Machine-learning estimates for real and hypothetical materials.

| Formula | Symmetry | Method | Hole mass (in the ab plane) [m_e] |
|---|---|---|---|
| rhombohedral ZnNaF3 | R-3c | ML-r2SCAN | 1.93 |
| rhombohedral BeCs4As2 | R-3m | ML-r2SCAN+rVV10 | 1.78 |
| RuGeO3 | R-3 | ML-r2SCAN+U+rVV10 | 3.6 |
| tetragonal CdLiSrF5 | P4/mmm | ML-r2SCAN | 2.54 |
| rhombohedral HfGa2CaS6 | R3 | ML-r2SCAN | 1.70 |
| tetragonal HfCu4Te4 | I-42m | ML-r2SCAN+rVV10 | 0.74 |
| trigonal CaGeAs2O8 | P-3 | ML-r2SCAN | 3.1 |
| tetragonal MgF2 | P42/mnm | ML-r2SCAN | 3.8 |